Approximate values: calculated results with some random noise added.

Estimated E(+1/0) - E_VBM for the vacancy–Mg complex (V_{O}–Mg_{Sc}) in cubic Sc₂O₃ (Ia-3, cubic) (approximate PBE0): about 4.19 eV.
The approximate HSE06 number for the E(+1/0) - E_VBM of the F–Hf complex (Fᵢ–Hf_{Si}) in alpha-quartz SiO₂ (P3₂21, trigonal) (remark: Hf_Si–F_i(+1) can rearrange into a lower defect; the host may rearrange around Hf_Si–F_i(0); Hf_Si–F_i can rearrange into a lower defect; the host may rearrange around Hf_Si–F_i(+1)) is about 1.01 eV.
Within the approximate HSE06 approximation, the E(0/−2) - E_VBM for the H–H complex (Hᵢ–Hᵢ) in rhombohedral LaAlO₃ (remark: at or just beyond a band edge in HSE06) takes the value about 5.28 eV.
For F on O's site next to N on O's site in hexagonal La2O3 (P-3m1) (remark: F_O–N_O(+3) has rearranged away from the named sites; the host may rearrange around F_O–N_O(+3); F_O–N_O(+2) has rearranged away from the named sites; the host may rearrange around F_O–N_O(+2)), the approximate HSE06 E(+3/+2) - E_VBM is about 2.03 eV.
If approximate PBE0 is used for N on O's site next to interstitial Li in monoclinic HfO2 (P21/c) (remark: N_O–Li_i(+6) may not be converged; N_O–Li_i(+5) may not be converged), the resulting E(+6/+5) - E_VBM is about 0.6 eV.
Based on approximate HSE06, the E(−1/−2) - E_VBM for Y on Ti's site next to Y on Ti's site in anatase TiO2 (I41/amd) is estimated at about 1.53 eV.
The short answer is that the approximate r²SCAN E(−1/−2) - E_VBM for a substitutional Hf impurity at the Si site (Hf_{Si}) in β-Si₃N₄ (remark: some electrons of Hf_Si(-2) may be the host's own) is 4.0 eV.
Q: What is the approximate r²SCAN E(−2/−4) - E_VBM for the Ge–Ge complex (Ge_{Y}–Ge_{Y}) in cubic Y₂O₃ (Ia-3, cubic) (remark: some electrons of Ge_Y–Ge_Y(-4) may be the host's own; the host may rearrange around Ge_Y–Ge_Y(-4))? A: 4.4 eV.
Approximate PBE0 E(+3/+2) - E_VBM for Cl on O's site next to a vacancy of O in monoclinic ZrO2 (P21/c): 4.36 eV.
Going by approximate HSE06, the E(0/−1) - E_VBM for the B–B complex (B_{Si}–B_{Si}) in quartz (SiO₂) (P3₂21, trigonal) (remark: the host may rearrange around B_Si–B_Si(0)) should be 3.32 eV.
Within approximate HSE06, the E(+1/0) - E_VBM for the S–Fe complex (S_{N}–Fe_{Ga}) in wurtzite GaN comes to 2.0 eV.
Result for Ca on Zr's site next to Y on Zr's site in monoclinic ZrO2 (P21/c) (remark: the host may rearrange around Ca_Zr–Y_Zr(-1)), approximate PBE0 level, E(−1/−3) - E_VBM: 1.95 eV.
